According to ML-DFT-r2SCAN, RhSi on AlGaN2(000-1) has an interface energy of 1.7 J/m².

According to ML-DFT-r2SCAN, HfIr3 on c-BN(001) has an interface energy of 3.9 J/m².

According to ML-DFT-r2SCAN, the GaP(100)/TiC interface has an interface energy of 0.4 J/m².

At the ML-DFT-r2SCAN level, the Ga2AsSb(110)/Co2Si interface shows an interface energy of 1.4 J/m².